Compound, Space group, Functional, Plasma energy ħω_p [eV]
V7Rh6, R-3m, ML-DFT (r2SCAN), 2.26
ZrPdAu, I4mm, ML-DFT (r2SCAN), 4.31